Estimates from a network trained on simulations

ML-HSE run on Li2NiMn(PO4)2 in C2/m, (100) surface, from the bulk band edges finished: ionization potential = 6.77 eV
ML-r²SCAN run on BiGaO3 in Pnma, (110) surface, from the bulk band edges finished: ionization potential = 5.88 eV
ML-HSE run on rhombohedral MgB9N in R-3m, (20-25) surface, from the bulk band edges finished: ionization potential = 5.54 eV
ML-r2SCAN+U run on Yb2Mo2BrClO8 in C2, (100) surface, from the bulk band edges finished: ionization potential = 7.57 eV
ML-r²SCAN run on monoclinic Ga2Ni2O5 in C2/m, (010) surface, from the bulk band edges finished: ionization potential = 5.87 eV
ML-r2SCAN+rVV10 run on cubic Cu3VTe4 (copper vanadium telluride) in P-43m, (110) surface, from the bulk band edges finished: ionization potential = 4.42 eV
ML-r²SCAN run on tetragonal Er2Ra3O5I2 in I4/mmm, (101) surface, from the bulk band edges (remark: 4f levels left out) finished: ionization potential = 4.63 eV
ML-r²SCAN run on monoclinic Mg2Hf3O8 in C2/m, (100) surface, from the bulk band edges finished: ionization potential = 6.19 eV
ML-HSE run on orthorhombic LiBe(CO3)(OH) in Pmn21, (010) surface, from the bulk band edges finished: ionization potential = 7.92 eV
ML-r2SCAN+rVV10 run on monoclinic RaBe2S3 in Cc, (101) surface, from the bulk band edges finished: ionization potential = 5.28 eV
ML-r²SCAN run on orthorhombic Zr2NiO5 in Cmcm, (001) surface, from the bulk band edges finished: ionization potential = 5.73 eV
ML-r²SCAN run on tetragonal ZrO2 (zirconia) in I41/amd, (101) surface, from the bulk band edges finished: ionization potential = 7.64 eV